# Approximate values from a learned model for materials that may not exist

1. P3Te2S (C2/m): ML-HSE06 predicted band gap 0.35 eV